Estimates, from a fitted model

# ML-estimated electrical resistivity [μΩ-cm]; ML-estimated linear thermal expansion coefficient [10⁻⁶/K]; ML-estimated Vickers hardness [GPa]
Zn₅Cu₆ (C2/c) = 6.1 19.9 3.1
MnErPd = 65 13.7 4.0
Sr(In3Au)4 = 31.9 19.2 2.2
PrAl₂Pt₂ (I4/mmm) = 46.0 11.5 5.4
Ba2Ir3O9 = 287 9.0 7.5
Nb₃Rh₀.₃₈Co₀.₆₂ (Pm3̄n) = 66 7.4 8
Ta₀.₈Cu₀.₉Ag₀.₁Sb = 97 11.5 4.5
TmRhSb = 81 12.2 5.0
HfNb₂ = 53 7.5 2.9
Pd₄Ta = 24.8 9.9 4.2
Co6Cd16P7 = 66 14.1 4.0
ScAl₄Ni₆ = 32.2 12.7 6.8
NaCu4Se3 = 180 29.6 0.9
EuZrYTaC4 = 137 8.0 13
VBPd (Pnma) = 83 8.4 11
ZrSnN = 42.9 10.7 6.2
YbV₂Fe₁₀ = 93 12.3 6.1
In0.99Ge0.01 = 11.0 31.5 0.23
Au₁.₆₈Ag₀.₃₂Pb₀.₉₅₁ (Fd3̄m) = 42.1 18.9 1.8
ZrTi4O3 = 57 9.3 10
Ta₃O = 90 7.0 10
Sr₇Ir₃₉ = 35.3 7.0 5.6
Hg₂Ru₂Sb₇ = 116 11.6 3.2
ordered ZrGe₀.₅Si₀.₅ = 47.9 9.3 10